Machine-learning estimates, not calculations

Cs₂PbCl₆(110) with a BaSnO₃(110) overlayer was studied in ML-predicted r2SCAN+rVV10, where its interfacial work of separation equals 0.6 J/m^2.

Within ML-predicted r2SCAN+rVV10, RbLuS₂(101̄4) with a Dy(101̄0) overlayer (remark: this method failed a lab check: work of separation) is found to have an interfacial work of separation of 0.97 J/m^2.

Within ML-predicted r2SCAN+rVV10, SnS₂(0001) with a CeO₂(111) overlayer is found to have an interfacial work of separation of 0.5 J/m^2.

Within ML-predicted r2SCAN+rVV10, P-6m2 ZrTe(10-11) on Pm-3m SrMg(111) is found to have an interfacial work of separation of 1.65 J/m^2.

Within ML-predicted r2SCAN+rVV10, Ti₅Te₄(110) with a LaSb(100) overlayer is found to have an interfacial work of separation of 0.62 J/m^2.

Mg₃Nb₆O₁₁(101̄0) with an Au(111) overlayer was studied in ML-predicted r2SCAN+rVV10 (remark: this method failed a lab check: work of separation), where its interfacial work of separation equals 1.49 J/m^2.

Within ML-predicted r2SCAN+rVV10, AlF₃(011̄2) with a Pt₂Ge(101̄0) overlayer (remark: this method failed a lab check: work of separation) is found to have an interfacial work of separation of 0.36 J/m^2.

Within ML-predicted r2SCAN+rVV10, Li(110) on Nb2C(01−11) (anti-CdI2 structure) (remark: this method has passed no lab check, and failed one on pairs that react) is found to have an interfacial work of separation of 1.98 J/m^2.

Within ML-predicted r2SCAN+rVV10, ZnSe(110) with a Mg₃Sb₂(0001) overlayer is found to have an interfacial work of separation of 0.71 J/m^2.

Within ML-predicted r2SCAN+rVV10, Pm-3m TbHg(110) on P3221 SiO2(10-10) (remark: this method failed a lab check: work of separation) is found to have an interfacial work of separation of 3.03 J/m^2.

Within ML-predicted r2SCAN+rVV10, BaPd(010) with a NbIr(101) overlayer is found to have an interfacial work of separation of 1.89 J/m^2.

WSe₂(0001) with a WSi₂(101) overlayer was studied in ML-predicted r2SCAN+rVV10 (remark: this method failed a lab check: work of separation), where its interfacial work of separation equals 0.33 J/m^2.

Al(111) with a HfSi(210) overlayer was studied in ML-predicted r2SCAN+rVV10, where its interfacial work of separation equals 2.17 J/m^2.

Within ML-predicted r2SCAN+rVV10, Ag₂BaSnS₄(001) with a CdTe(110) overlayer is found to have an interfacial work of separation of 0.34 J/m^2.

Ti₄O₅(101) with a NiSb₂(010) overlayer was studied in ML-predicted r2SCAN+rVV10, where its interfacial work of separation equals 2.45 J/m^2.

TiSi(210) with a Ti₃O(101̄0) overlayer was studied in ML-predicted r2SCAN+rVV10, where its interfacial work of separation equals 3.22 J/m^2.

TiGe₂(111) with a LaGa₂(101̄1) overlayer was studied in ML-predicted r2SCAN+rVV10, where its interfacial work of separation equals 1.85 J/m^2.

BaAg₅(101̄0) with a TmMg(110) overlayer was studied in ML-predicted r2SCAN+rVV10, where its interfacial work of separation equals 2.08 J/m^2.

NbAu₂(101̄0) with a HfTe₅(010) overlayer was studied in ML-predicted r2SCAN+rVV10, where its interfacial work of separation equals 1.93 J/m^2.

Within ML-predicted r2SCAN+rVV10, Mg(0001) with an AuSn(101̄0) overlayer is found to have an interfacial work of separation of 1.4 J/m^2.

Na(110) with a FeAl₃Si₂(100) overlayer was studied in ML-predicted r2SCAN+rVV10, where its interfacial work of separation equals 1.05 J/m^2.

InP(100) with a TaIr₃(100) overlayer was studied in ML-predicted r2SCAN+rVV10 (remark: this method failed a lab check: work of separation), where its interfacial work of separation equals 3.53 J/m^2.

Sn(101) with a RuO₂(100) overlayer was studied in ML-predicted r2SCAN+rVV10, where its interfacial work of separation equals 1.69 J/m^2.

the Hf(0001)/VSi-terminated A15-type V₃Si(001) interface was studied in ML-predicted r2SCAN+rVV10 (remark: this method has passed no lab check, and failed one on pairs that react), where its interfacial work of separation equals 4.29 J/m^2.